# Values estimated by a neural network for known or invented materials (not simulated directly)

| formula | symmetry | case | theory | E_form [eV] |
|---|---|---|---|---|
| Rh2MnAl | Fm-3m | neutral Al vacancy, Al-rich | ML-r2SCAN | 4.09 |